# Neural-network predictions for real and hypothetical materials (not simulated directly)

At the ML-r2SCAN meta-GGA level, Cu1 Ir1 Sb2 Ti2 (space group I4̄2d) shows a predicted bandgap of 0.61 eV.
At the ML-r2SCAN meta-GGA level, non-crystalline Ni₇₆Fe₁₆B₅Zr₃ (remark: a learned potential made the glass) shows an energy of formation ΔEf of 0.01 eV atom⁻¹.